Estimates for ideal, clean interfaces

P2/c GdTaO4(001) on F-43m TiNiSn(100) / ML-r²SCAN+rVV10 / work of separation per unit area: 1.26 J/m2
Mo$_{2}$N(001)/cubic CdSe(100) junction / ML-r²SCAN+rVV10 (remark: this method failed a lab check: work of separation) / work of separation per unit area: 1.88 J/m2
LaRh$_{2}$(111)/V$_{3}$S(110) junction / ML-r²SCAN+rVV10 / work of separation per unit area: 2.59 J/m2
MoP$_{2}$(010)/MgNb$_{2}$O$_{6}$(110) junction / ML-r²SCAN+rVV10 (remark: this method failed a lab check: work of separation) / work of separation per unit area: 0.45 J/m2
AuSn(0001)/hexagonal La(0001) junction / ML-r²SCAN+rVV10 / work of separation per unit area: 3.26 J/m2
CaZnF$_{4}$(112)/Bi$_{2}$Te$_{3}$(0001) junction / ML-r²SCAN+rVV10 / work of separation per unit area: 0.26 J/m2
Im-3m Fe(110) on I4/mmm La2BiO2(103) / ML-r²SCAN+rVV10 / work of separation per unit area: 1.86 J/m2
Cu$_{2}$GeTe$_{3}$(010)/TiNiSn(110) junction / ML-r²SCAN+rVV10 (remark: this method failed a lab check: work of separation) / work of separation per unit area: 2.31 J/m2
ZrIr$_{3}$(110)/Ta$_{3}$Al$_{2}$C(110) junction / ML-r²SCAN+rVV10 / work of separation per unit area: 5.76 J/m2
LaYO$_{3}$(100)/AlInAs$_{2}$(100) [zincblende (110)] junction / ML-r²SCAN+rVV10 / work of separation per unit area: 1.97 J/m2
TaO$_{2}$(100)/LiPb(10$\bar{1}$1) junction / ML-r²SCAN+rVV10 / work of separation per unit area: 1.2 J/m2
P-421c Pd4S(100) on R-3c Ni3C(11-23) / ML-r²SCAN+rVV10 / work of separation per unit area: 3.73 J/m2
Fe(110)/Ca$_{2}$AsI(10$\bar{1}$4) junction / ML-r²SCAN+rVV10 (remark: this method failed a lab check: work of separation) / work of separation per unit area: 1.47 J/m2
NiAs(10$\bar{1}$1)/TbZn(110) junction / ML-r²SCAN+rVV10 / work of separation per unit area: 2.89 J/m2
CoSn$_{2}$(100)/HoTl(111) junction / ML-r²SCAN+rVV10 / work of separation per unit area: 2.16 J/m2
Li(110)/Si$_{3}$N$_{4}$(10$\bar{1}$0) (β-silicon nitride structure) interface / ML-r²SCAN+rVV10 (remark: this method failed its lab check) / interface separation energy: 1.8 J/m2
Pnma CaH2(100) on C2/m Lu2Si2O7(110) / ML-r²SCAN+rVV10 / work of separation per unit area: 1.12 J/m2
CuSe$_{2}$(010)/Cu$_{2}$CdSiS$_{4}$(010) junction / ML-r²SCAN+rVV10 (remark: this method failed a lab check: work of separation) / work of separation per unit area: 0.29 J/m2
V$_{3}$S(110)/YPtSb(110) junction / ML-r²SCAN+rVV10 (remark: this method failed a lab check: work of separation) / work of separation per unit area: 2.1 J/m2
YVO$_{4}$(110)/Sr$_{4}$As$_{2}$O(001) junction / ML-r²SCAN+rVV10 / work of separation per unit area: 0.77 J/m2
P-3m1 Zr5Te6(10-10) on P63/mmc Lu(0001) / ML-r²SCAN+rVV10 / work of separation per unit area: 1.96 J/m2
PtTe(0001)/LuN(100) junction / ML-r²SCAN+rVV10 (remark: this method failed a lab check: work of separation) / work of separation per unit area: 0.97 J/m2
BAs(110)/Nb$_{2}$O$_{5}$(001) junction / ML-r²SCAN+rVV10 / work of separation per unit area: 0.96 J/m2
I41/amd SrCu2O2(100) on R-3m Sr3V2O8(0001) / ML-r²SCAN+rVV10 / work of separation per unit area: 1.11 J/m2
BaMg$_{2}$Sb$_{2}$(0001)/ilmenite-type CaSnO$_{3}$(0001) junction / ML-r²SCAN+rVV10 / work of separation per unit area: 1.15 J/m2
Ag$_{2}$SeO$_{4}$(011)/Cu$_{2}$O(110) junction / ML-r²SCAN+rVV10 / work of separation per unit area: 1.49 J/m2
P42/nmc HfO2(100) on Cmcm CaPtO3(010) / ML-r²SCAN+rVV10 / work of separation per unit area: 1.23 J/m2
P3121 B2O3(01-11) on Fm-3m NaI(100) / ML-r²SCAN+rVV10 / work of separation per unit area: 0.3 J/m2
CuAlS$_{2}$(110)/Cs$_{2}$ZrCl$_{6}$(110) junction / ML-r²SCAN+rVV10 / work of separation per unit area: 0.39 J/m2
Cu(100)/LiI(100) junction / ML-r²SCAN+rVV10 (remark: this method failed a lab check: work of separation) / work of separation per unit area: 0.58 J/m2
Ir(111)/YAlO$_{3}$(010) (orthorhombic perovskite structure) interface / ML-r²SCAN+rVV10 (remark: this method failed a lab check: a work of adhesion's change between two substrates) / interface separation energy: 2.21 J/m2
I4/mcm Ta2Si(101) on P4/mbm Nb3B2(100) / ML-r²SCAN+rVV10 / work of separation per unit area: 4.33 J/m2